Surrogate-model predictions for known or invented materials (not simulated directly).

We ran ML-r2SCAN+rVV10 on Ni(111) on Ta2O5(110) (B-type pentoxide structure) (remark: this method failed a lab check) and found that its work of separation W_sep is 1.39 J m⁻².